Task: estimate the ML-r2SCAN+rVV10 result for Ni₃P₂Se₈ (P3̄m1, no. 164) (for T = 300 K).
Answer: median mean free path of heat-carrying phonons 28 nm